Predictions of a model fitted to DFT for real and hypothetical materials

TiHfPdPt (P4mm); ML-r²SCAN; interband ε2 (1 eV) 35.4
Pd2Ni5W (I4/mmm, No. 139); ML-r²SCAN; interband ε2 (1 eV) 71
Ba2Pt3 (P-3m1, No. 164); ML-r²SCAN; interband ε2 (1 eV) 17.7
Al2LiTi (P4/mmm, No. 123); ML-r²SCAN; interband ε2 (1 eV) 24.4
CuZn2Al9Nb2La4 (P6_3/mmc, No. 194); ML-r²SCAN; interband ε2 (1 eV) 40.7
Ti4Si2C (Fd-3m, No. 227); ML-r²SCAN; interband ε2 (1 eV) 30.8
YV4CrSi3Mo3 (P4/mmm, No. 123); ML-r²SCAN; interband ε2 (1 eV) 42.7
GaAu3Ca (P4/nmm, No. 129); ML-r²SCAN; interband ε2 (1 eV) 39.1
Mg2Pd4Ba3 (C2/m, No. 12); ML-r²SCAN; interband ε2 (1 eV) 24.4
Ba6Zn9SnGe2Ir5 (C2, No. 5); ML-r²SCAN; interband ε2 (1 eV) 24.3
Sn5AgIn3Mg9Ge2 (Pbam, No. 55); ML-r²SCAN; interband ε2 (1 eV) 41.6
Pd2Au9Ca3 (Immm, No. 71); ML-r²SCAN; interband ε2 (1 eV) 31.5
SrNi2Al8 (C2/m); ML-r²SCAN; interband ε2 (1 eV) 39.6
Cd2Ca2SbP2 (I-42m, No. 121); ML-r2SCAN+rVV10; interband ε2 (1 eV) 6.8
Ca4Mg3Ga6Cu2Pd (Pmm2); ML-r²SCAN; interband ε2 (1 eV) 33.0
AlV2B6 (P6/mmm, No. 191); ML-r²SCAN; interband ε2 (1 eV) 31.9
GaIn2Y (Pnma, No. 62); ML-r²SCAN; interband ε2 (1 eV) 51.1
SnGa2Pd9 (P4/mmm, No. 123); ML-r²SCAN; interband ε2 (1 eV) 25.1
Ag2Pt (F-43m, No. 216); ML-r²SCAN; interband ε2 (1 eV) 24.3
Y6SbP5 (C2/m, No. 12); ML-r²SCAN; interband ε2 (1 eV) 6.3
Sn4RuZr5 (P4/mmm, No. 123); ML-r²SCAN; interband ε2 (1 eV) 32.4
Nb2MnPt (Cmmm); ML-r²SCAN; interband ε2 (1 eV) 49.2
Ga2RhGdSi (Imm2, No. 44); ML-r²SCAN; interband ε2 (1 eV) 29.0
LaIr4Zn6 (P-6m2); ML-r²SCAN; interband ε2 (1 eV) 48.5
SnAuCa (Pnma, No. 62); ML-r²SCAN; interband ε2 (1 eV) 20.7
IrRhCoNb (Pmmm, No. 47); ML-r²SCAN; interband ε2 (1 eV) 35.9
ordered Sr0.75Ca0.25SnPd4 (P3, No. 143); ML-r²SCAN; interband ε2 (1 eV) 33.9
Co2Al2P (P-3m1); ML-r²SCAN; interband ε2 (1 eV) 14.5
Li3CaBa4N6 (Im-3m, No. 229); ML-r²SCAN; interband ε2 (1 eV) 4.27
Cu3Si2Pd12 (C2/m); ML-r²SCAN; interband ε2 (1 eV) 42.7
YU3Fe3Sb6Ru3 (Amm2, No. 38); ML-r²SCAN; interband ε2 (1 eV) 31.2
Pb3Ca3Sr2 (P6_3/mcm, No. 193); ML-r²SCAN; interband ε2 (1 eV) 11.3